MnVP2O8 (P21/m) was studied in ML-r²SCAN+U, where its ∂E_g/∂p equals -30 meV/GPa.
Bi6Ir4Hf (I-42m) was studied in ML-DFT (r2SCAN), where its ρ_0λ along the best axis equals 34.4 ×10⁻¹⁶ Ω m².
Within ML-r²SCAN with spin–orbit coupling, HfLiKS3 (Cmcm) is found to have a spin-splitting coefficient α_VB of 0.0000 eV Å.
W6Pu4O23F (P-1) was studied in ML-hybrid DFT (HSE06), where its density equals 8.88 g/cm^3.
lithium indium disulfide (LiInS2) (R-3m) (calculated at 300 K) was studied in ML-DFT (r2SCAN), where its median free path of the heat carriers equals 8.2 nm.
RhPdMg2 (I4/mmm) was studied in ML-DFT (r2SCAN), where its interband contribution to ε_2 at 1.5 eV equals 22.3.
Sc3SbO3 (C2/m) was studied in ML-hybrid DFT (HSE06), where its estimated minimum vertical band gap in the presence of SOC equals 1.20 eV.
CuScS2 (P212121) was studied in ML-DFT (r2SCAN), where its maximum polar-mode LO frequency ω_LO equals 384 cm⁻¹.